## NaDy2SnS7 (C2/c), Sn on Dy's site
ML-DD-RSH-CAM results
remark: further charges may be stable; 4f levels left out
transition level ε(+/0) measured from the VBM: 1.16 eV

## LaTiTaO6 (P-31m)
ML-r²SCAN results
CBM effective mass: 5.5 m₀